According to ML-r2SCAN, a triclinic NaZrAgS3(011) slab in #2 has an ionization energy of 5.01 eV.
At the ML-r²SCAN+D3 level, amorphous Ga10Sb11Se60Te19 (remark: a learned potential made the glass) shows a formation energy of -0.13 eV/atom.
According to ML-r²SCAN+U, tetragonal Ca3Mn2O7 has an effective mass of a hole (m*h) of 2.28 m0.
According to ML-r²SCAN with HSE06 band edges, Pd_{i} in γ-orthorhombic B (remark: further charges may be stable) has a (0/+) donor level above the valence band of 1.49 eV.
According to ML-r²SCAN+U, triclinic NiBiF5 in #2 has an effective mass of a hole (m*h) of 5.4 m0.
According to ML-r²SCAN+rVV10 with HSE06 band edges, Pnma Ru2Si(010) on P2/c Lu2WO6(100) (remark: this method failed a lab check) has an n-SBH of 0.77 eV.
At the ML-r²SCAN+rVV10 level, a film of Sn(100) on C49-type TiSi2(010) (remark: this method failed a lab check) shows a reversible work per unit area to separate the interface into two free surfaces of 1.56 J/m2.
At the ML-r2SCAN level, a-Nb0.96Si0.04Ox (remark: a learned potential made the glass) shows an ε(0) of 23.0.
According to ML-HSE06, Ra3GaN3 in Cmcm has a predicted band gap of 0.81 eV.
According to ML-r2SCAN, a tetragonal Hf2Nb(001) slab in #140 has an E_vac − EF of 3.74 eV.
At the ML model of a dielectric-dependent hybrid + SOC level, the junction between KSbO3 and Ag0.5K0.5SbO3, (001) orientation, at the in-plane lattice constant of CaTiO3 (remark: this method failed a lab check) shows a CBO (K0.5Ag0.5SbO3 − KSbO3) of 0.24 eV.
According to ML-HSE06, Ca2ScSbO6 in C2/m has a predicted band gap of 5.63 eV.